Estimates, from a fitted model

# ML-estimated band-gap energy [eV]
Li₂Tb₃I₂Br₉: 4.23
NdKSiSe₄: 2.68
Ge₀.₈₆Si₀.₁₄O₂: 5.27
Fe0.98Ag0.02S: 0.78
Ca₀.₉₉Sr₀.₀₁O: 6.92
Sn₀.₉₇Cd₀.₀₃O₂: 3.83
Mg₀.₄Mn₀.₆Bi₂Se₄ [I4̄, no. 82]: 0.58
Rb₂Ti₀.₉₉Cr₀.₀₁Cu₂S₄: 2.15